Rough figures, taken from calculations and perturbed at random.

The approximate r2SCAN meta-GGA data give the ΔG_seg at grain boundaries for Al alloyed with Au (T = 750 K) as about -0.58 eV.
Result for Cu alloyed with S (T = 800 K), approximate r2SCAN meta-GGA level, ΔG_seg at grain boundaries: about -0.8 eV.
Density functional theory with approximate r2SCAN meta-GGA puts the ΔG_seg at grain boundaries for Ir alloyed with Rh (T = 800 K) at -0.29 eV.
For the ΔG_seg at grain boundaries of Mo alloyed with W (T = 900 K), approximate r2SCAN meta-GGA yields 0.01 eV.
